formula & space group & functional & Θ$_D$ from the first moment of the phonon DOS [K] \\
\hline
In$_5$NaP$_4$S$_4$ & P$\bar{4}$2m & ML-r²SCAN+rVV10 & 384 \\
Ca$_3$MnS$_4$ & P2/c & ML-r²SCAN & 366 \\
As$_2$CdSr$_2$ & C2/c & ML-r²SCAN+rVV10 & 224 \\
GdCuAs2Se3O2 & P21/c & ML-r²SCAN & 384 \\